Estimated by a model fitted to DFT

Crystal & Space group & System & Theory & Remark & Result \\
\hline
θ-alumina & C2/m & As-for-O substitution next to a Ga-for-Al substitution (As$_{\mathrm{O}}$–Ga$_{\mathrm{Al}}$) & ML-predicted HSE & shallow levels aren't counted & (-/0) charge transition level above the VBM 3.15 eV \\
3C-SiC & F-43m & Ca on Si's site next to S on Si's site & ML-estimated HSE & - & E$_{bind}$ for Fermi level at the conduction band minimum (positive = bound) 1.52 eV \\